Au₂Ho₇Te₂ in C2/m, No. 12 by ML-r2SCAN meta-GGA → incompressibility 66 GPa
CrMnRh₄W₂ in Fmmm, No. 69 by ML-r2SCAN meta-GGA → incompressibility 239 GPa
IrLi₂O₆Si in P2/c, No. 13 by ML-r2SCAN meta-GGA → incompressibility 121 GPa
Nb₄SSb₄Sc₄Se₃Si₈ in P4mm, No. 99 by ML-r2SCAN meta-GGA → incompressibility 115 GPa